Surrogate-model predictions

tetragonal thallium indium ditelluride (211)/indium monoselenide (0001) (P6₃/mmc) by estimated r2SCAN+rVV10 -> work of interfacial separation 0.24 J/m2
I41/amd GdVO4(100) on P-3m1 SnS2(0001) by estimated r2SCAN+rVV10 -> work of interfacial separation 0.34 J/m2
titanium disilicide (010) (Fddd)/cubic cadmium sulfide (100) by estimated r2SCAN+rVV10 (remark: this method failed a lab check: work of separation) -> work of interfacial separation 1.35 J/m2
Fd-3m LaNi2(111) on Fm-3m PrN(100) by estimated r2SCAN+rVV10 (remark: this method failed a lab check: work of separation) -> work of interfacial separation 1.57 J/m2
cubic SrPd₂(110)/tetragonal Si₃Ge(110) [diamond structure (100)] by estimated r2SCAN+rVV10 (remark: this method failed a lab check: work of separation) -> work of interfacial separation 2.85 J/m2
hexagonal copper(II) sulfide (0001)/orthorhombic SrSn(010) by estimated r2SCAN+rVV10 -> work of interfacial separation 1.59 J/m2
tetragonal Ti₅Si₄(100)/hexagonal dihafnium sulfide (0001) by estimated r2SCAN+rVV10 -> work of interfacial separation 3.77 J/m2
Cu(111) on Mo2C(101) (ζ-Fe2N structure) by estimated r2SCAN+rVV10 (remark: this method has passed no lab check, and failed one on pairs that react) -> work of separation (WoS) 3.25 J/m2
Fm-3m Au(100) on Pm-3m CsAu(110) by estimated r2SCAN+rVV10 (remark: this method failed a lab check: work of separation) -> work of interfacial separation 1.22 J/m2
cubic Co₂MnSi(111)/hcp lutetium(10-10) by estimated r2SCAN+rVV10 -> work of interfacial separation 4.13 J/m2
P212121 Ag2SiO3(001) on P2/c MgWO4(010) by estimated r2SCAN+rVV10 -> work of interfacial separation 0.53 J/m2
δ-ZnCl₂(010)/tetragonal KGa₃(112) by estimated r2SCAN+rVV10 -> work of interfacial separation 0.77 J/m2
orthorhombic TaVO₅(010)/rhombohedral sodium yttrium sulfide (0001) by estimated r2SCAN+rVV10 -> work of interfacial separation 0.59 J/m2
cubic ruthenium monosilicide (100)/rock-salt sodium hydride (100) by estimated r2SCAN+rVV10 -> work of interfacial separation 1.44 J/m2
P42/mnm SnO2(110) on P21/c Ba3P14(010) by estimated r2SCAN+rVV10 -> work of interfacial separation 1.26 J/m2
iridium(111) on top of B-terminated molybdenum diboride (0001) (rhombohedral molybdenum diboride structure) by estimated r2SCAN+rVV10 (remark: this method has passed no lab check, and failed one on pairs that react) -> work of separation (WoS) 4.09 J/m2
tetragonal pentaniobium trisilicide (110)/cubic beryllium sulfide (110) by estimated r2SCAN+rVV10 (remark: this method failed a lab check: work of separation) -> work of interfacial separation 1.67 J/m2
cubic cadmium telluride (100)/cubic indium antimonide (100) by estimated r2SCAN+rVV10 -> work of interfacial separation 0.75 J/m2
rhodium(001) on top of ceria(110) (fluorite structure) by estimated r2SCAN+rVV10 (remark: this method failed a lab check: a work of adhesion's change between two substrates) -> work of separation (WoS) 1.96 J/m2
titanium(0001) on top of titanium dioxide (001) (brookite structure) by estimated r2SCAN+rVV10 (remark: this method failed a lab check: a work of adhesion's change between two substrates) -> work of separation (WoS) 3.55 J/m2
rhombohedral PdCoO₂(0001)/cubic Cu₃Au(111) by estimated r2SCAN+rVV10 -> work of interfacial separation 3.83 J/m2
cubic TbHg(100)/monoclinic arsenic telluride (201) by estimated r2SCAN+rVV10 (remark: this method failed a lab check: work of separation) -> work of interfacial separation 2.85 J/m2
Pu2C3-type yttrium sesquicarbide (100)/tetragonal BaNb₄O₆(001) by estimated r2SCAN+rVV10 -> work of interfacial separation 1.96 J/m2
P21/m MoTe2(001) on F-43m ScPtSb(110) by estimated r2SCAN+rVV10 (remark: this method failed a lab check: work of separation) -> work of interfacial separation 0.77 J/m2